Surrogate-model predictions for materials that may not exist (not first-principles results)

With ML-r2SCAN, we obtain for tetragonal Mg<sub>3</sub>Co<sub>4</sub>Ge (I4/mmm) a plasma frequency of 3.1 eV. Calculations on monoclinic La<sub>17</sub>Hf<sub>9</sub>Th<sub>3</sub>N<sub>32</sub> (P2/m) with ML-r2SCAN yield an estimated band gap of 0.0 eV. Calculations on orthorhombic LiGaCoO<sub>3</sub> (Ibam) with ML-r2SCAN yield a formation energy of -1.8 eV per atom. With ML-r²SCAN with HSE06 band edges, we obtain for Ga<sub>2</sub>AsP(110) with a VRh overlayer (remark: this method failed a lab check) an electron barrier of 1.0 eV. Calculations on monoclinic PaO(NbO<sub>4</sub>) (C2/c) with ML-r2SCAN yield a hole mass of 1.8 m_e. Calculations on cubic Y<sub>3</sub>HfIr<sub>4</sub> (P4<sub>3</sub>32) with ML-r2SCAN yield a formation energy of -0.9 eV per atom. Calculations on orthorhombic LaAlSi<sub>2</sub> (Cmcm) with ML-r2SCAN (remark: without LO-TO splitting) yield a highest zone-center phonon frequency of 397 cm⁻¹. Calculations on Sr vacancy in LiSrGaF6 (P-31c) with ML-HSE06 (remark: further charges may be stable) yield a transition level above valence band (0/-1) of 1.6 eV.